Estimates for ideal, clean interfaces

- NiS (02-21) (R3m) covered by In (101) (I4/mmm): estimated r2SCAN+rVV10 work of separation 1.24 J m-2
- InGaAs2 (100) (P-4m2) [zincblende (110)] covered by Os (0001) (P63/mmc): estimated r2SCAN+rVV10 (remark: this method failed a lab check: work of separation) work of separation 2.67 J m-2
- Pd (100) (Fm-3m) covered by TiN (100) (Fm-3m): estimated r2SCAN+rVV10 work of separation 2.76 J m-2
- P63/mmc NiSb(10-10) on F-43m BN(100): estimated r2SCAN+rVV10 (remark: this method failed a lab check: work of separation) work of separation 0.8 J m-2
- TlSbTe2 (10-14) (R-3m) covered by Mo5Si3 (110) (I4/mcm): estimated r2SCAN+rVV10 (remark: this method failed a lab check: work of separation) work of separation 2.26 J m-2
- Ni3Se2 (11-20) (R32) covered by Cu (111) (Fm-3m): estimated r2SCAN+rVV10 work of separation 3.03 J m-2
- Ac2O3 (0001) (P-3m1) covered by CdS (10-10) (P63mc): estimated r2SCAN+rVV10 work of separation 1.12 J m-2
- PdTe2 (0001) (P-3m1) covered by Gd2BiO2 (101) (I4/mmm): estimated r2SCAN+rVV10 work of separation 0.92 J m-2
- NiSi3P4 (102) (I-42m) covered by BiAlO3 (11-20) (R3c): estimated r2SCAN+rVV10 work of separation 1.98 J m-2
- Hf3Si2 (111) (P4/mbm) covered by La2BiO2 (101) (I4/mmm): estimated r2SCAN+rVV10 work of separation 2.12 J m-2
- CdS (10-10) (P63mc) covered by RbYS2 (0001) (R-3m): estimated r2SCAN+rVV10 work of separation 0.31 J m-2
- SrSn (010) (Cmcm) covered by ScGe (111) (Cmcm): estimated r2SCAN+rVV10 work of separation 1.05 J m-2
- Ag3PSe4 (010) (Pmn21) covered by NiB (111) (Cmcm): estimated r2SCAN+rVV10 (remark: this method failed a lab check: work of separation) work of separation 0.94 J m-2
- CaGa2As2 (10-14) (R-3m) covered by TiAl3 (101) (I4/mmm): estimated r2SCAN+rVV10 (remark: this method failed a lab check: work of separation) work of separation 1.77 J m-2
- Sr (111)/Co2Si-type Ni2Si (101) stack: estimated r2SCAN+rVV10 (remark: this method has passed no lab check, and failed one on pairs that react) work of separation 2.29 J m-2
- Pm-3m NdCd(111) on P63/mmc Be(10-10): estimated r2SCAN+rVV10 work of separation 2.31 J m-2
- MgI2 (0001) (P-3m1) covered by BiOF (001) (P4/nmm): estimated r2SCAN+rVV10 work of separation 0.25 J m-2
- P63/mmc Hf(10-10) on Cmc21 Ag2GeS3(100): estimated r2SCAN+rVV10 (remark: this method failed a lab check: work of separation) work of separation 2.94 J m-2
- Pm-3m LaB6(111) on Fddd TiGe2(010): estimated r2SCAN+rVV10 work of separation 1.6 J m-2
- Cu2HgSiTe4 (001) (I-42m) covered by YGe3 (010) (Cmcm): estimated r2SCAN+rVV10 (remark: this method failed a lab check: work of separation) work of separation 1.73 J m-2
- SrTiO3 (100) (Pm-3m) covered by TaRuSb (100) (F-43m): estimated r2SCAN+rVV10 work of separation 1.61 J m-2
- RuAl(110) on MoSi-ended Mo3Si(001) (A15 structure): estimated r2SCAN+rVV10 (remark: this method has passed no lab check, and failed one on pairs that react) work of separation 4.37 J m-2
- P6/mmm MgB2(10-10) on Fm-3m Rh2P(110): estimated r2SCAN+rVV10 work of separation 3.55 J m-2
- LaSn3 (110) (Pm-3m) covered by Mo3Al2C (110) (P4132): estimated r2SCAN+rVV10 work of separation 2.52 J m-2